| crystal | space group | case | theory | remark | result |
|---|---|---|---|---|---|
| Ca<sub>2</sub>Sb<sub>2</sub>O<sub>7</sub> | Fd-3m | Ca diffusion via vacancies, ion charge: 2, path: the easiest | ML-r2SCAN on a learned potential's paths | - | migration barrier 2.32 eV |
| orthorhombic YAlO<sub>3</sub>(001)/tetragonal CuInS<sub>2</sub>(110) | - | - | ML-r2SCAN+rVV10 with HSE06 band edges | - | valence offset (film less substrate) -2.54 eV |
| CdInAlTe<sub>4</sub> | I-4 | - | ML-r2SCAN+rVV10 | - | bulk modulus 30.3 GPa |
| ZrSiTe–single-layer GaS interface | - | - | ML-r2SCAN+rVV10 with HSE06 band edges | this method failed a lab check | electron barrier 1.33 eV |